ML-DFT-r2SCAN predicts that Sr2AgTl4Ga3 (P-4m2) has a bulk modulus K of 45.8 GPa.